Estimates, from a fitted model

compound | ML-estimated volume per atom [Å^3]
Hg2V2H4O9 is 11.48
CdCl is 25.8
Ba4HfNZr4 is 33.4
TbTiB4 is 10.30
RbLa2IrO6 is 15.23
La3WSb5 is 27.4
Ti5.108Al0.727Si0.05Ge2.115 is 16.32
Sr5.76Ba0.24S5Se is 28.1
In0.2La0.8Y2 is 33.1
YbBi2Mo6S10 is 19.62
Rb2Co3S4 is 22.6
K7AlH2C4O12F4 is 13.97
NaLuGe2S6 is 22.6
KMnO3Pr is 15.43
LaYCo10Si4Ge is 13.55
NbPb2Se2BrO8 is 16.77
C6H13Te is 9.84
H6PdC2O6 is 9.76
C4SI4 is 27.0
FeN5O8Se7Sn3 is 19.66
Sb2As2O7 [P21/c] is 15.46
Cu2NiH12Se2O14 is 9.34
Rh3Os is 13.72
SrTi4H4O6 is 9.90